Task: estimate the ML-r2SCAN result for Ga<sub>3</sub>ScSr<sub>3</sub>Na<sub>2</sub>O<sub>10</sub> (space group P-1, no. 2).
Answer: static dielectric constant 13.7

Task: estimate the ML-r2SCAN+rVV10 result for glassy Zr<sub>31.6</sub>Sc<sub>2</sub>O<sub>66.3</sub> (remark: a learned potential made the glass).
Answer: density 5.44 g/cm³

Q: What does ML-r2SCAN+rVV10 give for EuKBr<sub>2</sub> (space group P4/mmm, no. 123)?
A: The hole mass is 9.6 m_e.

Task: estimate the ML-r2SCAN with HSE06 band edges result for Li<sub>Na</sub> in NaPO<sub>3</sub> (space group P-1, no. 2) (under the most favorable growth conditions for the defect) (remark: further charges may be stable).
Answer: formation energy with Fermi level in mid gap 0.18 eV